Crystal	Space group	Functional	Normal-incidence reflectance below the band gap
Ti3Mn3CoRhF24	Pmc21	ML-r2SCAN+U and HSE06	0.0528
RbCuZrSe3	Cc	ML-r2SCAN and r2SCAN+rVV10	0.224
gallium niobate (GaNbO4)	C2/m, #12	ML-r2SCAN meta-GGA	0.119
K3TlO2	Pnma	ML-HSE06 hybrid DFT	0.095